{"compound": "LaSc3P2O11", "space_group": "Ima2", "system": "neutral Sc vacancy, Sc-rich", "method": "ML-DFT (r2SCAN)", "formation energy [eV]": 14.22}
{"compound": "NaV₂O₄", "space_group": "#227", "system": "neutral vacant oxygen site (Va_O), in the oxygen-rich limit", "method": "ML-DFT (r2SCAN)", "formation energy [eV]": 4.94}
{"compound": "PbBi₂O₄", "space_group": "#1", "system": "neutral vacant oxygen site (Vac_O), in the oxygen-rich limit", "method": "ML-DFT (r2SCAN)", "formation energy [eV]": 2.90}
{"compound": "tetragonal Sr₂MgMoO₆", "system": "neutral vacant molybdenum site (Vac_Mo), in the molybdenum-rich limit", "method": "ML-DFT (r2SCAN)", "formation energy [eV]": 14.79}